Machine-learning estimates, not calculations

surrogate r2SCAN+rVV10 predicts that orthorhombic Nb$_2$C (100) on a hexagonal Co (10-11) substrate has a separation work of 3.33 J m-2.